Calculated results with some random noise added

approximate DFT (r2SCAN) gives Hf_{i} migration in In2O3 (Ia-3) (bixbyite, +4 charge state) (remark: In r2SCAN a form with the displaced host atom further from the guest, or the host further rearranged, lies up to 0.9 eV below the lowest compact form) a migration barrier (in all three dimensions) of 1.37 eV.
approximate DFT (r2SCAN) gives N_{i} migration in HfO2 (Pca21) (polar orthorhombic, -3 charge state) (remark: r2SCAN's barrier changed by -0.35 eV from the smaller supercell to the larger, so it may not be converged in the cell's size) a migration barrier (along [0 0 1]) of 0.96 eV.
approximate DFT (r2SCAN) predicts that B_{i} migration in N2OSi2 (Cmc21) (orthorhombic, +3 charge state) has a migration barrier (along [0 0 1]) of 1.56 eV.
approximate DFT (r2SCAN) gives Va_{W}-mediated In_{W} diffusion in W (Im-3m) (bcc) a migration barrier (in all three dimensions) of 2.06 eV.